These calculated values have been blurred a little, so none is exact

When B on Si's site next to Ga on Si's site in diamond cubic Si (Fd-3m) is calculated with approximate HSE06, the charge-state transition level (-2/-1) under the CBM is 0.37 eV.

We ran approximate HSE06 on F on O's site next to Zr on Sc's site in cubic Sc2O3 (Ia-3) and found that its charge-state transition level (-1/0) under the CBM is 0.4 eV.

We ran approximate HSE06 on a K interstitial defect neighboring a Ga-on-Si substitution in alpha-quartz SiO2 (remark: the host may rearrange around Ga_Si–K_i(-2); some electrons of Ga_Si–K_i(-2) may be the host's own) and found that its charge-state transition level (-2/0) under the CBM is 1.09 eV.

When Hf on Ge's site next to N on O's site in α-quartz GeO2 (P3121) is calculated with approximate HSE06 (remark: the host may rearrange around Hf_Ge–N_O(+2)), the charge-state transition level (+1/+2) under the CBM is 4.38 eV.

We ran approximate HSE06 on a Ga vacancy neighboring a Ca-on-Ga substitution in beta-Ga2O3 (remark: Ca_Ga–v_Ga(+3) can rearrange into a lower defect; the host may rearrange around Ca_Ga–v_Ga(+3); Ca_Ga–v_Ga(0) can rearrange into a lower defect; Ca_Ga–v_Ga can rearrange into a lower defect) and found that its charge-state transition level (0/+3) under the CBM is 4.11 eV.

We ran approximate HSE06 on a La-on-Ca substitution neighboring a La-on-Ca substitution in fluorite CaF2 (remark: the host may rearrange around La_Ca–La_Ca(-1); the host may rearrange around La_Ca–La_Ca(-2)) and found that its charge-state transition level (-2/-1) under the CBM is -0.31 eV.

We ran approximate HSE06 on an oxygen divacancy in zircon-type ZrSiO4 and found that its charge-state transition level (-3/-2) under the CBM is 0.63 eV.

We ran approximate HSE06 on F on C's site next to Ge on Si's site in 4H-SiC (P63mc) and found that its charge-state transition level (-1/0) under the CBM is 0.47 eV.

We ran approximate HSE06 on an O vacancy neighboring a B-on-Si substitution in Si2N2O (Cmc21) (remark: the host may rearrange around B_Si–v_O(-3); B_Si–v_O(-3) may not be converged; at or just beyond a band edge in HSE06) and found that its charge-state transition level (-3/-1) under the CBM is 0.15 eV.

When a Zn vacancy neighboring an In-on-Zn substitution in sphalerite ZnSe is calculated with approximate HSE06, the charge-state transition level (-1/0) under the CBM is 2.32 eV.

When O on N's site next to O on N's site in h-BN (P63/mmc) is calculated with approximate HSE06, the charge-state transition level (0/+1) under the CBM is 2.46 eV.

When a N vacancy neighboring a S-on-N substitution in wurtzite AlN is calculated with approximate HSE06, the charge-state transition level (0/+1) under the CBM is 2.01 eV.